SrCaInAs2 (Pbca), temperature: 300 K by ML-r2SCAN+rVV10 → isotopically pure lattice thermal conductivity 1.37 W/(m K)
TlGaS2 (I-42d), temperature: 300 by ML-r2SCAN+rVV10 → mean lattice thermal conductivity with one isotope of each element at 300 K by the Boltzmann equation in r2SCAN 0.62 W/(m K)
Cs3CaSn2Br9 (Ima2), temperature: 300 by ML-r2SCAN+rVV10 → mean lattice thermal conductivity with one isotope of each element at 300 K by the Boltzmann equation in r2SCAN 0.301 W/(m K)
CsNaTiO3 (Cmcm), temperature: 300 K by ML-DFT-r2SCAN → isotopically pure lattice thermal conductivity 4.3 W/(m K)
HfC2O5 (P1), at 300 K by ML-DFT-r2SCAN → isotopically pure lattice thermal conductivity 2.79 W/(m K)
Tl2Hg3Te4 (C2/c), temperature: 300 K by ML-DFT-r2SCAN → isotopically pure lattice thermal conductivity 0.303 W/(m K)
MgBeS2 (Pna21) by ML-r2SCAN+rVV10 → mean lattice thermal conductivity with one isotope of each element at 300 K by the Boltzmann equation in r2SCAN 18.4 W/(m K)
ErNaO2 (R-3m) by ML-DFT-r2SCAN → mean lattice thermal conductivity with one isotope of each element at 300 K by the Boltzmann equation in r2SCAN 9.5 W/(m K)